1. Sc2MoO5 (210) in #62: ML-r2SCAN E_vac − E_VBM 4.61 eV
2. Ca6N3HI2 in P-3m1, (0001) surface: ML-PBEsol E_vac − E_VBM 5.47 eV
3. La2MgSiO6 (10-14) in #148: ML-r2SCAN E_vac − E_VBM 6.30 eV
4. Li2Co5O10 (001) in #2: ML-r²SCAN+U+rVV10 E_vac − E_VBM 5.69 eV
5. SrLaScSiO6 (331) in #216: ML-r2SCAN E_vac − E_VBM 5.75 eV
6. Hf3TiO8 (10-11) in #148: ML-r²SCAN+rVV10 E_vac − E_VBM 7.14 eV
7. Mg2Zn3O5 (30-2) in #5: ML-r2SCAN E_vac − E_VBM 5.73 eV
8. cerium tantalum nitride (100) in #62: ML-r²SCAN+rVV10 E_vac − E_VBM 5.23 eV